Compound	Symmetry	Method	Remark	Highest Γ-point phonon frequency [1/cm]
Sc3In3O8	P-421m	ML-r2SCAN meta-GGA	without LO-TO splitting	655
KNbOBr2Cl2	Pmm2	ML-r²SCAN+rVV10	without LO-TO splitting	835
Ni₂InAlO₅	Cmcm	ML-r²SCAN+U	without LO-TO splitting	750
Hf₄ScCo₄	P4mm	ML-r2SCAN meta-GGA	without LO-TO splitting	243
GaSbO₄	P2/c	ML-r2SCAN meta-GGA	without LO-TO splitting	783
Nd2Zr5As2W2O5	I-42m	ML-r2SCAN meta-GGA	without LO-TO splitting	514
Ba₂TiSe₅	P2₁/c	ML-r²SCAN+rVV10	without LO-TO splitting	368
KGaO2	R-3m	ML-r2SCAN meta-GGA	without LO-TO splitting	588